# Neural-network predictions for materials that may not exist (not simulated directly)

an ML model of a learned potential gives amorphous germanium-arsenic-tellurium (14 at.% Ge, 20 at.% As and 66 at.% Te) a density of 5.32 g/cm³. an ML model of a learned potential gives a-Si-Ti-Sc-O (cation ratio Si:Ti:Sc = 47:31:22) a density of 3.02 g/cm³. an ML model of a learned potential predicts that amorphous As42Al31La27 oxynitride with 14% N has a density of 4.55 g/cm³. an ML model of a learned potential predicts that amorphous Si23Te77 has a density of 4.69 g/cm³. an ML model of a learned potential gives amorphous Ge55Y33Ta12 oxynitride with 25% N a density of 5.04 g/cm³. an ML model of a learned potential gives amorphous Si87Y13 oxynitride with 7% N a density of 2.62 g/cm³. an ML model of a learned potential gives amorphous As43Ta25Ti17Al15 oxide a density of 4.44 g/cm³. an ML model of a learned potential gives a-Ti-La-Si-O (cation ratio Ti:La:Si = 39:38:23) a density of 4.79 g/cm³. an ML model of a learned potential predicts that amorphous silicon-selenium (13 at.% Si and 87 at.% Se) has a density of 3.70 g/cm³. an ML model of a learned potential predicts that amorphous aluminum-antimony-tellurium-selenium (8 at.% Al, 26 at.% Sb, 48 at.% Te and 18 at.% Se) has a density of 5.53 g/cm³. an ML model of a learned potential gives amorphous germanium-antimony-tellurium-selenium (33 at.% Ge, 20 at.% Sb, 36 at.% Te and 11 at.% Se) a density of 5.50 g/cm³. an ML model of a learned potential predicts that amorphous S27As11Se62 has a density of 3.57 g/cm³.